ML-r²SCAN+rVV10 with HSE06 band edges gives C2/m SrBi2O4(100) on P63/mmc BN(0001) a VBM of the film relative to the substrate of 1.30 eV.
ML-r²SCAN+rVV10 with HSE06 band edges gives R-3m Bi4Te3(10-14) on I4/mmm Pr2O2Te(101) (remark: 4f levels left out) a VBM of the film relative to the substrate of 0.23 eV.